Crystal  Symmetry  Method  Interband ε2 (3 eV)
CuGeAs₂  I4̄2d, #122  ML-r²SCAN  9.5
Ba4OAl5Sn  P-6m2  ML-r²SCAN  13.4